Task: estimate the ML-r2SCAN with HSE06 band edges result for the 6H-SiC(0001)/ErS interface (remark: this method failed a lab check; 4f levels left out).
Answer: electron barrier 1.18 eV

Q: What does ML-GGA-PBEsol give for a (11$\bar{2}$2)-oriented Os$_{3}$VC$_{2}$ surface (No. 194)?
A: The work function is 5.02 eV.

Q: What does ML-HSE06+SOC give for In0.3125Ga0.6875As0.75Sb0.25/In0.6875Al0.3125As on InP(001) (remark: this method failed a lab check)?
A: The hole barrier from the first layer into the second is 0.39 eV.

Task: estimate the ML-r²SCAN result for Ce3SiAg2AsS8 (P-1) (at 300 K).
Answer: isotopically pure lattice thermal conductivity 0.82 W/(m K)